Surrogate-model predictions

SiC [F-43m], vacancy-assisted Ti on C sites (with V_C) with charge -1, 3C
functional: ML-predicted HSE06
long-range migration barrier: 5.05 eV